Estimates, from a fitted model

Columns: ML-estimated band gap [eV]; ML-estimated bulk modulus [GPa]; ML-estimated thermal conductivity [W m⁻¹ K⁻¹]; ML-estimated indentation hardness [GPa]; ML-estimated formation enthalpy [eV per atom]
FeGe4P4 | 0.94 92 5.0 6.7 -0.22
Cs3Sn | 1.01 8.1 0.52 0.58 -0.21
EuGeZnSe4 | 2.15 38.3 1.2 2.21 -1.09
CrSmPr3La9S21 | 1.78 75 0.9 2.97 -2.30
La3InGe0.5Se0.02S6.98 | 2.55 59 0.9 3.54 -1.85
In0.55Ga0.45N | 1.74 156 36 10.6 -0.35
MnCaNaO3F | 2.10 93 3.0 5.1 -2.63
Li4BaB2O6 | 6.37 58 2.1 4.01 -2.68
Gd0.9Bi0.1NbO4 | 4.61 161 2.7 5.7 -3.30
InScBa2Te5 | 1.23 31.9 0.69 1.80 -1.42
KEu0.8Yb0.2GeS4 | 1.71 28.7 1.3 2.05 -1.37
Br0.8Cl0.2 | 2.11 8.0 0.80 0.446 -0.10
Ag3Ga3Zn7Al2Se16 | 2.27 58 1.1 2.50 -0.76
AlEu2LiK2S6 | 1.80 38.1 1.6 2.04 -1.80
Cs0.47Rb0.53SnI3 | 1.43 13.2 0.30 0.467 -1.00
Ni2.25Sn0.75F8 | 4.95 61 3.2 3.14 -2.36